Surrogate-model predictions for materials that may not exist (not simulated directly):

Calculations on Na2TiCl6 (space group R-3, no. 148) with ML-r²SCAN+rVV10 yield a m_e* of 6.9 m_e. With ML-HSE06, we obtain for ordered Na1.5Li1.5AgSeS (space group R3m, no. 160) a high-frequency dielectric constant of 4.74. Calculations on Na3TaO4 (space group I-43m, no. 217) with ML-r2SCAN yield a direction-averaged phonon thermal conductivity of the isotopically pure crystal at room temperature from the Boltzmann transport equation with r2SCAN of 3.4 W m⁻¹ K⁻¹. With ML-r²SCAN with HSE06 band edges, we obtain for substitutional carbon on the arsenic site in ordered BeSiAs0.5P1.5 (space group C2, no. 5) (remark: further charges may be stable) a transition level ε(0/-1) measured from the VBM of 0.06 eV. With ML-r²SCAN+rVV10 with HSE06 band edges, we obtain for an YbSi2(10-11)/RbGeI3(110) Schottky contact (remark: this method failed a lab check) a φ_Bn of 0.26 eV. With ML-r²SCAN+rVV10, we obtain for monolayer PbI2 contacted by ZrN(100) a rigid work of separation of 1.53 J m-2. Calculations on a TaS2/CdS(10-10) Schottky junction with ML-r²SCAN with HSE06 band edges (remark: this method failed a lab check) yield a φ_Bn of 0.66 eV. Calculations on MnCo2Ir5 (space group Amm2, no. 38) with ML-r2SCAN yield a formation energy from the elements of -0.06 eV atom⁻¹. With ML-r²SCAN+rVV10, we obtain for rhombohedral Ga2O3(0001) deposited on Ca4Sb2O(001) (remark: this method failed a lab check) a work of separation W_sep of 1.63 J m-2. Calculations on the (110) face of Ba2PdRh (space group Immm, no. 71) with ML-r2SCAN yield a surface energy of 0.47 J m-2. With ML-r²SCAN+rVV10 with HSE06 band edges, we obtain for CdZnTe2(001) [zincblende (100)]/InP(110) a valence band offset E_v(CdZnTe2) − E_v(InP) of 0.37 eV. With ML-r²SCAN with HSE06 band edges, we obtain for Ag vacancy in TlAg47S24 (space group Pm) (remark: further charges may be stable) a transition level ε(0/-1) measured from the VBM of 0.06 eV. Calculations on ErZn12 on CdS(0001) with ML-r2SCAN yield an energy per unit interface area of -0.09 J m-2. Calculations on ErSbTe3 (space group Pnma) with ML-r²SCAN+rVV10 yield an ε(0) of 29.5. With ML-r2SCAN, we obtain for Rh9In7Sb2 (space group P-62m) an electrical resistivity at 300 K of 16.5 micro-ohm cm. Calculations on an oxygen vacancy defect in SnOF2 (space group Pca2_1, no. 29) with ML-DD-RSH-CAM (remark: further charges may be stable) yield a transition level ε(0/-1) measured from the VBM of 5.66 eV. With ML-r2SCAN, we obtain for Tl4TeF3 (space group I4/mmm, no. 139) a formation energy from the elements of -1.38 eV atom⁻¹. Calculations on SrAs2O6 (space group P-31m, no. 162) with an ML model of an optimally tuned hybrid with spin-orbit coupling yield a predicted bandgap energy of 6.96 eV. Calculations on Mg23Zn8GeS32 (space group P-42m, no. 111) with ML-r2SCAN yield a shear modulus G of 22.7 GPa. With ML-r²SCAN+rVV10, we obtain for CsBa2PaS5 (space group Immm) a valence-band hole effective mass of 1.33 m_e. With ML-r2SCAN, we obtain for the (0001) face of CsNb(BO3)2 (space group R-3, no. 148) a VBM depth below vacuum of 4.67 eV. With ML-r²SCAN+rVV10, we obtain for KCuHgSiTe4 (space group P3_1, no. 144) a direction-averaged phonon thermal conductivity of the isotopically pure crystal at room temperature from the Boltzmann transport equation with r2SCAN of 0.45 W m⁻¹ K⁻¹. With ML-r²SCAN+rVV10, we obtain for Co2Se3 (space group Pbcn, no. 60) a shear modulus G of 77 GPa. With ML-r²SCAN+rVV10, we obtain for Ba9Cd9As12S50 (space group C2, no. 5) a shear modulus G of 13.4 GPa.